fcc Pt(100)/hexagonal ScAl$_{3}$C$_{3}$(0001) stack by ML-r2SCAN+rVV10 with HSE06 band edges (remark: this method failed a lab check) => electron barrier 0.8 eV
I41/amd YSi2(001) on P42/mnm FeGa3(111) by ML-r2SCAN+rVV10 with HSE06 band edges (remark: this method failed a lab check) => electron barrier 0.3 eV
Pnma Ir2Si(010) on Fm-3m CeO2(111) by ML-r2SCAN+rVV10 with HSE06 band edges (remark: this method failed a lab check) => electron barrier 0.8 eV
tetragonal Cr$_{5}$B$_{3}$(112)/trigonal SrMg$_{2}$As$_{2}$(0001) stack by ML-r2SCAN+rVV10 with HSE06 band edges (remark: this method failed a lab check) => electron barrier 0.5 eV
orthorhombic Co$_{2}$Si(001)/cubic CdF$_{2}$(111) stack by ML-r2SCAN+rVV10 with HSE06 band edges (remark: this method failed a lab check) => electron barrier 0.4 eV
tetragonal TiSb$_{2}$(110)/cubic Ag$_{3}$PO$_{4}$(100) stack by ML-r2SCAN+rVV10 with HSE06 band edges (remark: this method failed a lab check) => electron barrier 0.2 eV
hexagonal NbSe$_{2}$(0001)/cubic CeO$_{2}$(110) stack by ML-r2SCAN+rVV10 with HSE06 band edges (remark: this method failed a lab check) => electron barrier 2.7 eV
orthorhombic Y$_{3}$Ge$_{5}$(001)/cubic SrTiO$_{3}$(100) stack by ML-r2SCAN+rVV10 with HSE06 band edges (remark: this method failed a lab check) => electron barrier 0.3 eV